Crystal, Space group, System, Functional, Remark, Result
monoclinic Sr2NbWO6, #12, (1 1 -1) facet, ML-r2SCAN+rVV10, -, specific surface energy 1.56 J/m2
triclinic In4Ag4Te4SeO3, #2, "point defect In(Ag), in the growth regime where the defect forms most readily", ML-r2SCAN+rVV10 with HSE06 band edges, further charges may be stable, formation energy with the Fermi level at midgap 1.06 eV
orthorhombic Ca2Al3GePd7, #65, -, ML-DFT (r2SCAN), -, predicted bandgap 0.00 eV
monoclinic Sr3Y2UP6, #12, "point defect Ca(Y), in the growth regime where the defect forms most readily", ML-r2SCAN+rVV10 with HSE06 band edges, further charges may be stable, formation energy with the Fermi level at midgap 0.50 eV
tetragonal tantalum tetratelluride (110) covered by orthorhombic scandium monogermanide (010), -, -, ML-r2SCAN+rVV10, this method failed a lab check, ideal work of separation (W_sep) 1.11 J/m2
InN, P63mc, In on N's site, ML-hybrid DFT (HSE06), further charges may be stable, (0/+1) CTL above the VBM 0.62 eV
SnAsO4, Cm, -, ML-r2SCAN+U, -, hole eff. mass 2.54 mₑ
Co7Ga3, C2/m, (310) surface, ML-DFT (r2SCAN), -, work function φ 4.73 eV